Estimates for ideal, clean interfaces

Within surrogate r2SCAN+rVV10, tetragonal NbPd3(112) grown on cubic trinickel silicide (111) is found to have a work of interfacial separation of 3.98 J/m².

Within surrogate r2SCAN+rVV10, tungsten(110)/beryllium oxide (11−20) (wurtzite structure) (remark: this method failed a lab check: a work of adhesion's change between two substrates) is found to have a work of separation (WoS) of 1.37 J/m².

Within surrogate r2SCAN+rVV10, tetragonal molybdenum dioxide (001) grown on cubic sodium fluoride (100) (remark: this method failed a lab check: work of separation) is found to have a work of interfacial separation of 0.8 J/m².

Within surrogate r2SCAN+rVV10, P63/mmc Ti(0001) on I41/amd WB(112) is found to have a work of interfacial separation of 5.15 J/m².

Within surrogate r2SCAN+rVV10, orthorhombic rubidium trisulfide (110) grown on orthorhombic Cu2MgSiSe4(010) is found to have a work of interfacial separation of 0.43 J/m².

Within surrogate r2SCAN+rVV10, cubic platinum(100) grown on tetragonal yttrium tetraboride (001) is found to have a work of interfacial separation of 4.73 J/m².

Within surrogate r2SCAN+rVV10, Pbam Bi2Al4O9(010) on P-62m CaP(10-10) is found to have a work of interfacial separation of 1.54 J/m².

hexagonal tantalum diboride (0001) grown on rhombohedral cadmium chloride (0001) was studied in surrogate r2SCAN+rVV10 (remark: this method failed a lab check: work of separation), where its work of interfacial separation equals 0.62 J/m².

Within surrogate r2SCAN+rVV10, P6/mmm HfB2(0001) on R-3 La4Ti3O12(01-12) (remark: this method failed a lab check: work of separation) is found to have a work of interfacial separation of 1.75 J/m².

cubic indium phosphide (110) grown on orthorhombic zinc orthostannate (010) [spinel (110)] was studied in surrogate r2SCAN+rVV10, where its work of interfacial separation equals 1.74 J/m².

tantalum nitride (10-10) (P-62m) grown on orthorhombic strontium hydride (011) was studied in surrogate r2SCAN+rVV10 (remark: this method failed a lab check: work of separation), where its work of interfacial separation equals 2.02 J/m².

cubic palladium(111) grown on cubic Cu3Au(110) was studied in surrogate r2SCAN+rVV10, where its work of interfacial separation equals 3.33 J/m².